# Learned estimates of DFT results for materials that may not exist

The (100) surface of Ba4LiMgNb3O13 (space group P2/c) was studied in ML-DFT-r2SCAN, where its r2SCAN-calculated adsorption energy E_ads for OOH equals 3.9 eV. monolayer PtTe2 on Nb2CS2 was studied in ML-r²SCAN+rVV10, where its work of adhesion W_adh for rigid separation equals 0.4 J m⁻². Zn as a dilute alloying solute in beta-cobalt metal was studied in ML-DFT-r2SCAN, where its solution energy relative to the elemental solute equals 0.1 eV. Within ML-r²SCAN with HSE06 band edges, OsB2 on GaAs(001) (remark: this method failed a lab check) is found to have an n-type SBH of 0.6 eV. the In2Zr7O2N8 (0001) surface (space group R-3m, rhombohedral) was studied in ML-DFT-r2SCAN, where its work function equals 3.6 eV. RaY2Se4 (space group Pnma, orthorhombic) was studied in ML-DFT-r2SCAN, where its mean κ_lat at 300 K with no phonon–isotope scattering (r2SCAN phonon BTE) equals 2.3 W m-1 K-1. Within ML-DFT-HSE06, amorphous SnGaS (atomic ratio Sn:Ga:S = 22:17:61) (remark: a learned potential made the glass) is found to have an estimated electronic band gap ignoring tail states of 2.3 eV. Within ML-r²SCAN+rVV10, the (011) surface of MgAlTeSe (space group I212121) (from the bulk band edges) is found to have a VBM depth below vacuum of 5.1 eV.